Estimates for ideal, clean interfaces

We ran ML-estimated r2SCAN+rVV10 on P42/mnm Ti2N(110) on Fm-3m Pb(100) and found that its work of separation per unit area is 2.58 J/m².

We ran ML-estimated r2SCAN+rVV10 on Cm InGa3N4(010) [wurtzite (11-20)] on R-3m NaN3(01-12) and found that its work of separation per unit area is 0.61 J/m².

When a film of NiAs-type RhTe(10-10) on rhombohedral Bi(01-12) is calculated with ML-estimated r2SCAN+rVV10, the work of separation per unit area is 0.41 J/m².

We ran ML-estimated r2SCAN+rVV10 on Pm-3m HoRh(100) on P6/mmm YCo5(10-10) and found that its work of separation per unit area is 4.16 J/m².